Neural-network predictions for known or invented materials (not first-principles results)

[ML-r2SCAN+rVV10] In8Mg3RaSe8S8 (space group P3m1): predicted band gap = 0.78 eV
[ML-DFT-r2SCAN] V6Mo5Pd (space group Immm), (123) surface: work function = 4.65 eV
[ML-r2SCAN with HSE06 band edges] BaLi4P2 (space group R-3m), S_P defect, in the growth that favours it most (remark: further charges may be stable): formation energy with Fermi level in mid gap = -0.17 eV
[ML-r2SCAN+U] MnCoNd2O6 (space group C2/m): bulk modulus = 181 GPa
[ML-DFT-r2SCAN] Pt/O-terminated diamond(111) Schottky contact: interface energy = -0.22 J/m²
[ML-DFT-r2SCAN] Ti4ZrGe2 (space group Pnnm): bulk modulus = 129 GPa
[ML-r2SCAN+D4] K4Mo2O9 (space group Cm): bulk modulus = 28.4 GPa
[ML-r2SCAN+rVV10] PdCsP (space group R3c) (remark: without LO-TO splitting): top optical phonon = 394 cm-1
[ML-r2SCAN+rVV10] CuWF8 (space group C2/c): hole mass = 23.6 m_e
[ML-DFT-r2SCAN] BePd/InAs(001) Schottky contact: interface energy = 0.83 J/m²
[ML-r2SCAN+rVV10] In-P-S glass (16 at.% P and 13 at.% S, balance In) (remark: a learned potential made the glass): formation energy = -0.15 eV/atom
[ML-DFT-r2SCAN] Au4Pd3Cr (space group Immm): energy of formation = -0.13 eV/atom
[ML-DFT-r2SCAN] Au (space group Fm-3m), dilute Ga solute: heat of solution from its element = -0.22 eV
[ML-r2SCAN, quasi-harmonic to first order] Ga2PtTi (space group P4/mmm): mean linear thermal expansion at 300 K by r2SCAN = 12.4 10⁻⁶/K
[ML-r2SCAN+rVV10 with HSE06 band edges] P41212 SiO2(100) on Amm2 BaTiO3(010), fit 3: valence offset (film less substrate) = -1.48 eV
[ML-r2SCAN+rVV10 with HSE06 band edges] Mg(0001) on SrF2(110) (fluorite structure): electron barrier = 2.37 eV